# Output of a DFT surrogate for materials that may not exist (not first-principles results)

With ML-r2SCAN meta-GGA, we obtain for PdNi8P2 (space group P-1) an estimated E_gap of 0.00 eV.

Calculations on the (02-21) surface of ZrLa2N3 (space group P-3m1) with ML-r2SCAN meta-GGA yield a surface formation energy of 0.97 J/m².

Calculations on TaIn2O5 (space group P-1) with ML-r2SCAN meta-GGA yield a compression modulus of 128 GPa.

With ML-r2SCAN+rVV10, we obtain for glassy La0.54Ge0.09As0.17P0.2 (remark: a learned potential made the glass) a gravimetric density of 5.95 g/cm^3.